About these data: all values are estimated by a machine-learned model of the named method and are neither calculated nor measured. Some random noise has been added.

This section concerns CrB-type YSi(111) coated with Cr(110), with 9.6 C atoms per square nanometre at the boundary (remark: this method has passed no lab check, and failed one on pairs that react), whose film-substrate work of separation (including relaxation, with the impurity remaining on the surface where it is more stable) in surrogate r2SCAN+rVV10 is 2.6 J/m2.
The surrogate r2SCAN prediction for the dopant segregation energy (best interface site relative to the semiconductor interior, negative if the interface is preferred) of S occupying one Si site at the interface that SiGe(110) forms with Hf2Au (remark: an idealized interface) is -3.75 eV.
Surrogate r2SCAN relaxed separation work for the Sn(100)-on-AlF3(01-12) (rhombohedral trifluoride structure) interface carrying 1.1e15 atoms/cm² of Mg (remark: not checked against measurements): 0.7 J/m2.
Checked the surrogate r2SCAN+rVV10 relaxed separation work for Rh(111) on LaAlO3(10-10) (rhombohedral perovskite structure) with a sheet density of 1.1e15 Mg atoms per cm² where the two meet (remark: this method failed a lab check: a work of adhesion's change between two substrates) and got 1.4 J/m2.
Surrogate r2SCAN+rVV10 predicts the relaxed work of separation (cost per unit area of detaching the film, with the impurity on the more favourable face) for an interface holding H at 12.9 atoms per nm² between Rh(001) and SiC(10-10) (4H structure) (remark: this method failed its lab check) to be 1.4 J/m².
For the pairing energy (isolated neutral defects minus neutral pair, positive if bound) of substitutional Bi directly beside the Si-on-Ge substitution in Ge (Fd-3m), surrogate HSE06 yields about 0.38 eV.
The surrogate r2SCAN+rVV10 data give the work of separation (relaxed separated slabs minus the joined interface, per unit area, with the impurity on its preferred side) for Sb(0001) bonded to Pd2Si(11-21) (Fe2P structure) with O at an areal density of 3.8 nm^-2 in between (remark: this method has passed no lab check, and failed one on pairs that react) as 0.8 J/m2.
The segregation energy (negative when the best interface site is more stable than a site inside the semiconductor) that surrogate r2SCAN assigns to a single Sb atom replacing Si sitting between the LaGe (relaxed from COD 7222537) film and the SiGe(001) surface (remark: an idealized interface) is -0.6 eV.
Using surrogate HSE06, we find that the neutral complex binding energy for a defect pair in zinc-blende ZnS with F at a site normally held by S next to Cl occupying one S site is 0.6 eV.
